- InGaP2(001) with a TiSi overlayer: ML-r2SCAN interfacial energy per unit area (γ_int) 0.48 J m-2